# Learned estimates of DFT results for known or invented materials

Compound & Symmetry & Method & Cohesive energy (E$_{coh}$) [eV atom⁻¹] \\
\hline
ordered Cu$_{3}$Ge$_{0.2}$Si$_{0.8}$ & P4/mmm, No. 123 & ML-DFT (r2SCAN) & 4.1 \\
Au$_{13}$Li$_{3}$ & Amm2, No. 38 & ML-DFT (r2SCAN) & 3.3 \\
Bi$_{2}$SrSb & P4/mmm, No. 123 & ML-r2SCAN+rVV10 & 3.0 \\
InSmTeO$_{4}$ & R3m, No. 160 & ML-DFT (r2SCAN) & 4.9 \\
Cu$_{3}$Y$_{3}$Ge & C2/m, No. 12 & ML-DFT (r2SCAN) & 4.4 \\
ScTi$_{3}$ & P4/mmm, No. 123 & ML-DFT (r2SCAN) & 4.4 \\
C12H12N2F16Yb2 & P-1 & ML-r2SCAN+rVV10 & 4.8 \\
La5Ir2Zn & I4/mcm & ML-DFT (r2SCAN) & 5.0 \\
Sn$_{2}$AuAs$_{3}$ & Cc, No. 9 & ML-r2SCAN+rVV10 & 3.3 \\
Mn$_{3}$Ta$_{5}$Se & P4/nmm, No. 129 & ML-DFT (r2SCAN) & 6.0 \\
RhY$_{2}$Si$_{2}$ & C2/m, No. 12 & ML-DFT (r2SCAN) & 5.6 \\
TaSr$_{5}$N$_{5}$ & Pbcm, No. 57 & ML-DFT (r2SCAN) & 4.9 \\
ScCoNiRh & Fm-3m & ML-DFT (r2SCAN) & 5.1 \\
RbAgSnP2 & Pmc2_1 & ML-DFT (r2SCAN) & 3.0 \\
BiAg$_{7}$Se$_{6}$ & R3, No. 146 & ML-DFT (r2SCAN) & 2.8 \\
ZnCuIrMg$_{3}$Ba$_{3}$ & P$\bar{6}$, No. 174 & ML-DFT (r2SCAN) & 2.7 \\
Mg3ScTiNbAl8 & P4mm & ML-DFT (r2SCAN) & 3.8 \\
In$_{4}$Zr$_{3}$Y & Pmma, No. 51 & ML-DFT (r2SCAN) & 4.3 \\
CuNiSr$_{2}$ & P6$_{3}$/mmc, No. 194 & ML-DFT (r2SCAN) & 3.1 \\
Te$_{7}$C$_{5}$Cl$_{4}$ & P$\bar{3}$m1, No. 164 & ML-DFT (r2SCAN) & 3.6 \\
Ir$_{2}$Ba & Fd$\bar{3}$m, No. 227 & ML-DFT (r2SCAN) & 5.6 \\
Sc$_{2}$ClF$_{5}$ & Pbam, No. 55 & ML-DFT (r2SCAN) & 5.6 \\
IrNiLaAs$_{2}$ & I$\bar{4}$m2, No. 119 & ML-DFT (r2SCAN) & 5.1 \\
AgCeSiTe & P4/nmm, No. 129 & ML-DFT (r2SCAN) & 4.3 \\
Ga$_{6}$Yb$_{3}$Ge$_{5}$ & Immm, No. 71 & ML-DFT (r2SCAN) & 3.5 \\
Ir$_{3}$Cu$_{11}$CdTi$_{4}$La & Pmmm, No. 47 & ML-DFT (r2SCAN) & 4.7 \\
YCo3Ge2 & P6/mmm & ML-DFT (r2SCAN) & 4.7 \\
Al$_{2}$Y$_{3}$ & P4/mbm, No. 127 & ML-DFT (r2SCAN) & 4.2 \\
TaNdHf$_{2}$O$_{8}$ & C2, No. 5 & ML-DFT (r2SCAN) & 7.6 \\
Ta$_{4}$Sr$_{3}$O$_{12}$ & Im$\bar{3}$m, No. 229 & ML-DFT (r2SCAN) & 7.0 \\
BeCaF$_{4}$ & I4$_{1}$/amd, No. 141 & ML-DFT (r2SCAN) & 5.5 \\
Ga$_{2}$NiSc$_{5}$ & Pbam, No. 55 & ML-DFT (r2SCAN) & 4.3 \\